Learned estimates of DFT results for real and hypothetical materials (not simulated directly):

ordered CaW₀.₅Mo₀.₅O₄ [I4̄] was studied in ML-DFT (r2SCAN), where its crystal binding energy relative to isolated atoms equals 6.16 eV per atom. Ga₃₁YO₄₈ [P1] was studied in ML-DFT (r2SCAN), where its predicted direct band gap deformation potential ∂Eg,dir/∂ln V equals -9.06 eV. La23In16Ag7Pd15 [Fmmm] was studied in ML-DFT (r2SCAN), where its maximum plasma frequency equals 2.53 eV. Zr₃NiMg [P2₁/m] was studied in ML-DFT (r2SCAN), where its interband imaginary permittivity ε″ at 1.5 eV equals 29.8.